Surrogate-model predictions

[estimated r²SCAN+rVV10] R-3m SrSn2As2 (0001) on top of R-3m RbDyO2 (10-14) (remark: this method failed a lab check: work of separation): work of interfacial separation = 0.37 J/m2
[estimated r²SCAN+rVV10] Pm-3m TiRu (110) on top of Pnma Ca2Ge (001) (remark: this method failed a lab check: work of separation): work of interfacial separation = 2.04 J/m2
[estimated r²SCAN+rVV10] I4/mmm SrGa4 (101) on top of P6_3/mmc MoS2 (0001) (remark: this method failed a lab check: work of separation): work of interfacial separation = 0.91 J/m2
[estimated r²SCAN+rVV10] I-43d Cu15Si4 (100) on top of Fm-3m CaO (100) (remark: this method failed a lab check: work of separation): work of interfacial separation = 1.27 J/m2
[estimated r²SCAN+rVV10] I4/mcm Mo5Si3 (100) on top of Fm-3m Pd (111): work of interfacial separation = 4.58 J/m2
[estimated r²SCAN+rVV10] P63/mcm Ti5Si3(10-10) on R-3m KNdS2(10-14) (remark: this method failed a lab check: work of separation): work of interfacial separation = 1.61 J/m2
[estimated r²SCAN+rVV10] Fd-3m YIr2(110) on Pm-3m VIr3(110): work of interfacial separation = 5.62 J/m2
[estimated r²SCAN+rVV10] P6_3/mcm Zr5Al3C (0001) on top of P6/mmm VB2 (10-11): work of interfacial separation = 4 J/m2